SiWF<sub>6</sub> (R-3) by ML-HSE => estimated electronic band gap 2.65 eV
LiTlSe (P4/nmm) by ML-HSE => estimated electronic band gap 1.47 eV
Si<sub>3</sub>Ge<sub>5</sub>Te<sub>2</sub>Se<sub>11</sub> (R-3m) by ML-HSE => estimated electronic band gap 0.38 eV
YNaTe<sub>4</sub> (P4/nbm) by ML-HSE => estimated electronic band gap 0.63 eV